Estimated by a model fitted to DFT

formula  theory  remark  work of separation [J/m²]
P63/mmc ZrNi3(10-10) on Pm-3m FeCo(110)  ML-estimated r2SCAN+rVV10  -  4.3
P63/mmc Zn(0001) on Pnma SrCaSi(100)  ML-estimated r2SCAN+rVV10  this method failed a lab check: work of separation  1.3
Tc(0001)/hexagonal CdS(11$\bar{2}$0)  ML-estimated r2SCAN+rVV10  this method failed a lab check: work of separation  1.9
I4/mcm Fe2B(001) on R-3m CaCN2(01-12)  ML-estimated r2SCAN+rVV10  this method failed a lab check: work of separation  0.9